## Sc4FSe2O [P2/m]
ML-r2SCAN results
estimated band gap: 0.00 eV

## Sr6Ni3O [Cmc21]
ML-r2SCAN results
estimated band gap: 0.00 eV

## Ti2Ta2N [C2/m]
ML-r2SCAN results
estimated band gap: 0.00 eV

## GeTe2PtAu2 [C2/m]
ML-r2SCAN+rVV10 results
estimated band gap: 0.00 eV